Rough figures, taken from calculations and perturbed at random

monoclinic HfO2 in P21/c, Lu_Hf-Si_Hf complex; approximate HSE06; association energy for Lu_Hf(-1) + Si_Hf(+1) → Lu_Hf–Si_Hf(0): 0.47 eV
4H-SiC in P63mc, Be_Si substitutional defect and F occupying one C site side by side; approximate HSE06; equilibrium binding energy at the valence band's top: 2.72 eV
alpha-quartz SiO2 in P3221, substitutional P on the Si sublattice beside N on the O site; approximate HSE06; binding energy with the Fermi level at the valence band's top: -0.95 eV
C in Fd-3m, K on interstitial sites with charge +1, diamond-cubic; approximate r2SCAN; energy barrier for diffusion (excluding formation) (in all three dimensions): 2.09 eV